{"compound": "Ca₂Mg₂ZnCdSe₆", "space_group": "P6₃/mcm", "system": "(0001) slab", "method": "ML-r2SCAN meta-GGA", "γ_surf [J m⁻²]": 0.44}